# Predictions of a model fitted to DFT for possibly hypothetical materials (not simulated directly)

Within ML-r²SCAN+rVV10, As7 Ga6 Mo1 P1 Sb6 Zn7 (R3) is found to have a formation energy per atom of -0.18 eV/atom. Br4 Ca1 Rb2 (I4/mmm) was studied in ML-r²SCAN+U+rVV10 and HSE06, where its clamped-ion dielectric permittivity ε(∞) equals 2.61.